Surrogate-model predictions

[estimated r²SCAN+rVV10] titanium aluminide (110) with a NbIr3 (111) overlayer: work of separation = 4.67 J/m²
[estimated r²SCAN+rVV10] magnesium pyrovanadate (001) with a magnesium hydride (100) overlayer: work of separation = 0.84 J/m²
[estimated r²SCAN+rVV10] technetium (0001) with an yttrium tetraboride (100) overlayer: work of separation = 3.13 J/m²
[estimated r²SCAN+rVV10] Sr4P2O (110) with a ThIr5 (10-10) overlayer (remark: this method failed a lab check: work of separation): work of separation = 2.08 J/m²
[estimated r²SCAN+rVV10] bismuth oxyselenide (101) with a lutetium phosphate (100) overlayer: work of separation = 0.37 J/m²
[estimated r²SCAN+rVV10] potassium telluride (111) with an iron platinum (001) overlayer (remark: this method failed a lab check: work of separation): work of separation = 0.8 J/m²
[estimated r²SCAN+rVV10] NbBO4 (110) with a dititanium oxide (01-11) overlayer (remark: this method failed a lab check: work of separation): work of separation = 2.45 J/m²
[estimated r²SCAN+rVV10] SrSn (001) with a BaPd (010) overlayer: work of separation = 0.87 J/m²
[estimated r²SCAN+rVV10] AlGaN2 (110) [wurtzite (10-10)] with an iridium oxide (100) overlayer (remark: this method failed a lab check: work of separation): work of separation = 1.83 J/m²
[estimated r²SCAN+rVV10] NbIr3 (110) with a lanthanum monosulfide (100) overlayer: work of separation = 2.84 J/m²
[estimated r²SCAN+rVV10] I-43d Cu15Si4(110) on Pm-3m SmRh(110): work of separation = 2.88 J/m²
[estimated r²SCAN+rVV10] pentatantalum trisilicide (211) with a gold (111) overlayer: work of separation = 3.32 J/m²
[estimated r²SCAN+rVV10] gallium germanium telluride (0001) with a trititanium aluminide (10-10) overlayer (remark: this method failed a lab check: work of separation): work of separation = 1.73 J/m²
[estimated r²SCAN+rVV10] Cmcm TiSi2(010) on Pm-3m HoRh(100): work of separation = 4.53 J/m²
[estimated r²SCAN+rVV10] rhombohedral germanium telluride (11-20) with a TmTl (110) overlayer (remark: this method failed a lab check: work of separation): work of separation = 1.41 J/m²
[estimated r²SCAN+rVV10] silver subfluoride (10-10) with a tetrapalladium sulfide (001) overlayer: work of separation = 1.95 J/m²
[estimated r²SCAN+rVV10] barium telluride (100) with a TiIr3 (100) overlayer (remark: this method failed a lab check: work of separation): work of separation = 1.74 J/m²
[estimated r²SCAN+rVV10] magnesium diboride (10-10) with a scandium diboride (11-20) overlayer: work of separation = 4.43 J/m²
[estimated r²SCAN+rVV10] P4/mbm Hf3Si2(100) on Pm-3m Ni3Ge(100): work of separation = 5.21 J/m²
[estimated r²SCAN+rVV10] rubidium tetrafluoroaluminate (001) with a Ta3AlC2 (0001) overlayer (remark: this method failed a lab check: work of separation): work of separation = 0.4 J/m²
[estimated r²SCAN+rVV10] germanium selenide (100) with a copper gallium oxide (01-12) overlayer: work of separation = 0.53 J/m²
[estimated r²SCAN+rVV10] Gd2BiO2 (103) with a Pt2B (0001) overlayer: work of separation = 2.16 J/m²
[estimated r²SCAN+rVV10] hafnium (0001) with a nickel ditelluride (0001) overlayer: work of separation = 2.51 J/m²
[estimated r²SCAN+rVV10] P4/mbm Hf3Ge2(110) on Fm-3m Al(111): work of separation = 2.91 J/m²
[estimated r²SCAN+rVV10] sodium (110) on top of lead tungstate (001) (remark: this method failed a lab check: a work of adhesion's change between two substrates): work of separation = 0.8 J/m²
[estimated r²SCAN+rVV10] BaAgP (10-10) with a tetragonal barium titanate (100) overlayer: work of separation = 0.7 J/m²
[estimated r²SCAN+rVV10] hexagonal cobalt (0001) with an Y2BiO2 (101) overlayer: work of separation = 1.66 J/m²
[estimated r²SCAN+rVV10] MgRh2O4 (111) with a zinc silicon nitride (100) overlayer: work of separation = 2.8 J/m²
[estimated r²SCAN+rVV10] CaAgAs (10-10) with a nickel (111) overlayer (remark: this method failed a lab check: work of separation): work of separation = 2.61 J/m²
[estimated r²SCAN+rVV10] Fm-3m LiH(100) on I-4 ZnAl2Se4(100): work of separation = 0.24 J/m²
[estimated r²SCAN+rVV10] Fm-3m GeTe(110) on Fm-3m HfO2(110): work of separation = 0.79 J/m²
[estimated r²SCAN+rVV10] Cmc21 MoP2(010) on Pm-3m TmAu(100): work of separation = 3 J/m²